Rough figures, taken from calculations and perturbed at random.

In the approximate r²SCAN with HSE06 band edges description of Gd on an InGaP2(001) substrate (remark: this method failed a lab check: a barrier's change between two contacts on one III–V crystal; this method failed a lab check: a barrier's change between two nitrides or other such compounds on Si or Ge; 4f levels left out), the Ec − EF at the interface is about 0.13 eV.
We consider a tetragonal Ni2B(110)/orthorhombic TlI(010) Schottky contact (remark: this method failed a lab check: a barrier's change between two metals on one substrate), for which the approximate r²SCAN+rVV10 with HSE06 band edges Ec − EF at the interface is about 0.5 eV.
For the Zr-ended SrZrO3(101)–Ag(001) interface, approximate r²SCAN+rVV10 with HSE06 band edges gives the Ec − EF at the interface as about 1.81 eV.
Note that the approximate r²SCAN+rVV10 with HSE06 band edges Ec − EF at the interface for a hexagonal Ti(0001)/perovskite YScO3(100) Schottky contact (remark: this method failed a lab check: a barrier's change between two metals on one substrate) is 1.3 eV.
For a system consisting of a trigonal Ta2C(10-10)/cubic BAs(110) Schottky contact (remark: this method failed a lab check: a barrier's change between two metals on one substrate), the approximate r²SCAN+rVV10 with HSE06 band edges Ec − EF at the interface is about 1.07 eV.
With approximate r²SCAN with HSE06 band edges, the Ec − EF at the interface for Hf2Si on a β-Ga2O3(-201) substrate (remark: this method failed its lab check) is -0.8 eV.
If you need the Ec − EF at the interface for a rock-salt NdTe(100)/X1-La2SiO5(010) Schottky contact (remark: this method failed a lab check: a barrier's change between two metals on one substrate; 4f levels left out), approximate r²SCAN+rVV10 with HSE06 band edges gives 1.28 eV.
In the approximate r²SCAN with HSE06 band edges description of Mo2C on a SiGe(110) substrate (remark: this method failed its lab check), the Ec − EF at the interface is about 0.8 eV.
We consider the Au(111)/monolayer ZrS2 contact (remark: this method failed a lab check: a barrier's change between two contacts, against spectra), for which the approximate r²SCAN+rVV10 with HSE06 band edges Ec − EF at the interface is -0.2 eV.
The value we adopt for the approximate r²SCAN with HSE06 band edges Ec − EF at the interface of ScNi2 on a 4H-SiC(000-1) substrate (remark: this method failed its lab check) is 1.51 eV.
Modelling YGa2 on an InP(110) substrate (remark: this method failed its lab check) with approximate r²SCAN with HSE06 band edges, one finds that the Ec − EF at the interface is 0.30 eV.
Property: Ec − EF at the interface; system: P63/mmc Ru(10-11) on Cm ScAl3N4(010) [wurtzite (11-20)] (remark: this method failed a lab check: a barrier's change between two metals on one substrate); approximate r²SCAN+rVV10 with HSE06 band edges value: 1.92 eV.
Approximate r²SCAN with hybrid band edges predicts the ΔEc (Be0.6Zr0.4O1.4 relative to 4H-SiC) for a-Be0.6Zr0.4O1.4/4H-SiC (remark: a learned potential made the glass; this method failed a lab check: barrier for electrons) to be 1.02 eV.
For Pb on an InGaP2(110) substrate (remark: this method failed a lab check: a barrier's change between two contacts on one III–V crystal; this method failed a lab check: a barrier's change between two nitrides or other such compounds on Si or Ge), we find the approximate r²SCAN with HSE06 band edges Ec − EF at the interface to be 1.1 eV.
Note that the approximate r²SCAN with HSE06 band edges Ec − EF at the interface for TaCr2 on an AlSb(001) substrate (remark: this method failed its lab check) is 0.93 eV.
For a system consisting of Ag3In on an AlN(10-10) substrate (remark: this method failed its lab check), the approximate r²SCAN with HSE06 band edges Ec − EF at the interface is 2.81 eV.
